Task: estimate the ML-DFT-PBEsol result for InTa2N2 (Amm2).
Answer: bulk modulus B 199 GPa

Q: What does ML-r²SCAN+rVV10 with HSE06 band edges give for GeSe(100) [Pnma] grown on Na$_{3}$OCl(100) [Pm$\bar{3}$m]?
A: The valence band offset of GeSe with respect to Na$_{3}$OCl is 1.88 eV.

Q: What does ML-r²SCAN+U+rVV10 give for Ni$_{3}$O$_{4}$ (Cmmm)?
A: The estimated electronic band gap is 0.95 eV.

Q: What does ML-DFT (r2SCAN) give for Ge$_{8}$KN$_{12}$Na$_{3}$ (P2)?
A: The ε(0) is 11.4.

Q: What does ML-r²SCAN+rVV10 give for double-layer HW$_{2}$O$_{2}$Br$_{6}$ (remark: this method failed a lab check)?
A: The work of adhesion is 0.244 J m-2.

Task: estimate the ML-HSE06 + SOC result for AlAs0.0625P0.9375/Hg0.1875Zn0.5625Cd0.25S0.4375Se0.4375Te0.125 on GaAs(001) (remark: this method failed a lab check).
Answer: valence band offset of AlAs$_{0.0625}$P$_{0.9375}$ with respect to Hg$_{0.1875}$Zn$_{0.5625}$Cd$_{0.25}$S$_{0.4375}$Se$_{0.4375}$Te$_{0.125}$ -0.17 eV

Q: What does ML-r²SCAN+rVV10 give for amorphous Si51Zr20B18Sr11 oxynitride with 50% N (remark: a learned potential made the glass)?
A: The Young's modulus is 110 GPa.

Task: estimate the ML-r²SCAN+rVV10 result for a-SiPMgKO$_{x}$ (Si:P:Mg:K = 62:15:14:9) (remark: a learned potential made the glass).
Answer: Young's modulus 55 GPa